Values estimated by a neural network (not simulated directly).

an ML model of the study of a defect (r2SCAN+rVV10, against HSE06's band edges) run on dolomite-type SrMgC2O6, interstitial Ir atom (remark: further charges may be stable) finished: defect's formation energy in mid-gap, under the growth that favours it = 5.8 eV
ML-r2SCAN with HSE06 band edges run on valentinite (antimony sesquioxide), interstitial Li atom, at the allowed chemical potentials that minimize its formation energy (remark: further charges may be stable) finished: formation energy with Fermi level in mid gap = 0.8 eV
ML-r2SCAN+rVV10 with HSE06 band edges run on ZnCu2I4 (space group I-42m), antisite Cu on the I sublattice, at the allowed chemical potentials that minimize its formation energy (remark: further charges may be stable) finished: formation energy with Fermi level in mid gap = 2.4 eV
ML-r2SCAN with HSE06 band edges run on FeAs4 (space group C2221), S on As's site, in the growth that favours it most (remark: further charges may be stable) finished: formation energy with Fermi level in mid gap = 0.7 eV
ML-r2SCAN with HSE06 band edges run on NbLaBa2O6 (space group Fm-3m), vacant O site, at the allowed chemical potentials that minimize its formation energy (remark: further charges may be stable) finished: formation energy with Fermi level in mid gap = -1.8 eV
ML-r2SCAN with HSE06 band edges run on GeSiO4 (space group P3_121), Co dopant on a Ge site, at the allowed chemical potentials that minimize its formation energy (remark: further charges may be stable) finished: formation energy with Fermi level in mid gap = 1.8 eV
ML-r2SCAN with HSE06 band edges run on CaCdTe2 (space group I-42d), Gd on Ca's site, in the growth that favours it most (remark: further charges may be stable) finished: formation energy with Fermi level in mid gap = 0.3 eV
ML-r2SCAN with HSE06 band edges run on Rb3SbTe4 (space group P4_2/m), vacant Sb site, at the allowed chemical potentials that minimize its formation energy (remark: further charges may be stable) finished: formation energy with Fermi level in mid gap = 1.2 eV
ML-r2SCAN with HSE06 band edges run on sodalite-type Mg4P6N12S, interstitial H atom, at the allowed chemical potentials that minimize its formation energy (remark: further charges may be stable) finished: formation energy with Fermi level in mid gap = 1.9 eV
ML-r2SCAN+rVV10 with HSE06 band edges run on Sn2Ba3Sb4 (space group P2_1/c), Ni dopant on a Sb site, at the allowed chemical potentials that minimize its formation energy (remark: further charges may be stable) finished: formation energy with Fermi level in mid gap = 2.2 eV
ML-r2SCAN with HSE06 band edges run on Ga2MgSiN4 (space group I-42m), Sn dopant on a Ga site, at the allowed chemical potentials that minimize its formation energy (remark: further charges may be stable) finished: formation energy with Fermi level in mid gap = 1.1 eV
ML-r2SCAN with HSE06 band edges run on Sr9Cu2Zn4O14 (space group C2/m), Mo on Zn's site, in the growth that favours it most (remark: further charges may be stable) finished: formation energy with Fermi level in mid gap = 3.1 eV
an ML model of the study of a defect (r2SCAN, against HSE06's band edges) run on BiNbO4 (space group P-1), interstitial H (remark: further charges may be stable) finished: defect's formation energy in mid-gap, under the growth that favours it = 0.2 eV
ML-r2SCAN with HSE06 band edges run on Si4GePbO12 (space group P212121), interstitial Si, in the growth that favours it most (remark: further charges may be stable) finished: formation energy with Fermi level in mid gap = 3.8 eV
ML-r2SCAN with HSE06 band edges run on MoAl2O6 (space group P4_2/mnm), O self-interstitial, at the allowed chemical potentials that minimize its formation energy (remark: further charges may be stable) finished: formation energy with Fermi level in mid gap = 3.9 eV
an ML model of the study of a defect (r2SCAN, against HSE06's band edges) run on ferroelectric orthorhombic zirconium(IV) oxide, interstitial H atom (remark: further charges may be stable) finished: defect's formation energy in mid-gap, under the growth that favours it = 1.0 eV